Estimated by a model fitted to DFT

## rhombohedral YOF, Si(i) migration, q=+2
ML-estimated r2SCAN results
migration barrier: 1.74 eV